Surrogate-model predictions for known or invented materials:

Calculations on the (010) monoclinic RuSnCuO<sub>6</sub> surface (Pc) with ML-RPBE yield an adsorption energy of atomic nitrogen at the GGA-RPBE level of 1.77 eV.